Estimates, from a fitted model

Columns: ML-estimated elastic constant C12 [GPa]; ML-estimated shear modulus [GPa]
KSrF3: 21.8 22.8
intermetallic Sc2NdIn: 42.8 28.8
magnesium antimonide MgSb (space group No. 221): 28.7 23.1
B2Ti2O7: 91 64
tantalum antimonide Ta3Sb7: 56 72
rubidium calcium manganese fluoride Rb3CaMnF9: 23.1 21.0
NBr: 5.5 4.25
MgSr3N2O: 39.2 46.6
cesium gadolinium bromide Cs3GdBr6 (space group No. 225): 8.0 6.2
hafnium phosphide Hf3P4: 61 74
BiP (bismuth phosphide): 28.6 22.7
ErGaNi2B2: 105 83
europium magnesium germanide Eu4Mg6Ge5: 19.0 36.9
SrH2O2: 29.1 19.6
intermetallic Fe1.7Ni0.3: 132 68
Al4Mg5Te8Se3: 26.6 16.8
FeN0.99O0.01: 146 66
Ba2Al2Se5: 20.5 17.5
Ca2Ge3O8: 81 69
PtC (platinum carbide): 181 85
Zn0.972Au0.028: 53 38.7
rubidium barium fluoride RbBaF3 (space group No. 221): 21.8 17.7
Fe2.925Ca0.081Mg0.069Al1.9Si2.99Ge0.01O12: 111 94
sodium strontium fluoride NaSrF3: 27.9 30.0